* MgTiAs2O6 in P3m1: ML-r²SCAN+U and HSE06 static εr 15.6
* YAg on SiGe(110): ML-r²SCAN interfacial energy -0.74 J m⁻²
* Li3VSe4 in No. 215: ML-r²SCAN electronic contribution to the dielectric constant 3.71
* amorphous WO3-doped HfO2 (20 mol% WO3): ML-r²SCAN (remark: a learned potential made the glass) static dielectric constant 16.7